Surrogate-model predictions for known or invented materials.

ML-r²SCAN+rVV10 run on Fr4Cs7LiP4 (P63/mmc) finished: average electron effective mass = 0.29 m_e
ML-r²SCAN+rVV10 with HSE06 band edges run on film of Ti(0001) on ZrO2(110) (polar orthorhombic hafnia structure) finished: electron injection barrier = 1.05 eV
ML-r²SCAN+U run on Cr4In3Rh2F18 (P2, monoclinic) finished: G = 16.3 GPa
ML-r²SCAN+rVV10 with HSE06 band edges run on 1L ZrNCl contacted by PtTe (remark: this method failed a lab check) finished: electron injection barrier = 0.29 eV
ML-r²SCAN with hybrid band edges run on a-Ta0.9Ho0.1Se2.4/Si interface (remark: a learned potential made the glass; this method failed a lab check; 4f levels left out) finished: conduction-band offset (Ta0.9Ho0.1Se2.4 minus Si) = 0.90 eV
ML-r2SCAN meta-GGA run on Ta5In4 (Pm-3m), (111) surface finished: work function Φ = 4.30 eV
ML-r2SCAN meta-GGA run on BaY3CuSi3(010) (Ccce, orthorhombic) finished: surface formation energy = 0.38 J m⁻²
ML-r²SCAN+rVV10 run on InGaP2(100) (P-4m2) [zincblende (110)]/BaTe2(101) (I4/mcm) interface (remark: this method failed a lab check) finished: interface separation energy = 0.78 J m⁻²